Estimates for ideal, clean interfaces

According to surrogate r2SCAN+rVV10, a Ti(10-10)/W2B(101) stack has a work of separation of 5.56 J/m².

According to surrogate r2SCAN+rVV10, a Ru(10-10)/CoGe2(201) stack has a work of separation of 3.92 J/m².

According to surrogate r2SCAN+rVV10, Fdd2 Y3Ge5(011) on Fm-3m Ir2P(110) has a work of separation of 2.91 J/m².

According to surrogate r2SCAN+rVV10, a TiN(100)/Cu15Si4(100) stack has a work of separation of 1.79 J/m².

According to surrogate r2SCAN+rVV10, Mo(110) on top of NiGe(210) (MnP structure) (remark: this method has passed no lab check, and failed one on pairs that react) has a work of separation of 3.47 J/m².

At the surrogate r2SCAN+rVV10 level, an Er(0001)/Ta(110) stack shows a work of separation of 3.43 J/m².

According to surrogate r2SCAN+rVV10, F-43m ZnTe(111)A on R-3m Ca2PI(0001) has a work of separation of 0.85 J/m².

According to surrogate r2SCAN+rVV10, a fcc Co(111)/K2O(111) stack (remark: this method failed a lab check: work of separation) has a work of separation of 0.67 J/m².

At the surrogate r2SCAN+rVV10 level, a Dy(10-10)/NbRu(110) stack shows a work of separation of 3.31 J/m².

At the surrogate r2SCAN+rVV10 level, an AuZn(111)/Co2MnSi(111) stack shows a work of separation of 3.31 J/m².

According to surrogate r2SCAN+rVV10, a RuB2(110)/KI(110) stack (remark: this method failed a lab check: work of separation) has a work of separation of 0.59 J/m².

According to surrogate r2SCAN+rVV10, I41/a CaZnF4(001) on Pnma GeSe(001) has a work of separation of 0.27 J/m².

According to surrogate r2SCAN+rVV10, a NbRu(111)/ZrH2(101) stack has a work of separation of 3.17 J/m².

At the surrogate r2SCAN+rVV10 level, Pm-3m HfRu(111) on R-3 ZnTiO3(0001) (remark: this method failed a lab check: work of separation) shows a work of separation of 2.6 J/m².

At the surrogate r2SCAN+rVV10 level, a Ga4GeO8(20-1)/SiC(110) [F-43m] stack shows a work of separation of 1.56 J/m².

At the surrogate r2SCAN+rVV10 level, I41md TaAs(001) on Pm-3n V3Sn(110) shows a work of separation of 5.39 J/m².